Q: What does ML-DFT-r2SCAN give for ordered DySe0.75Te0.25 in I4/mmm?
A: The resistivity at 300 K is 41.2 μΩ cm.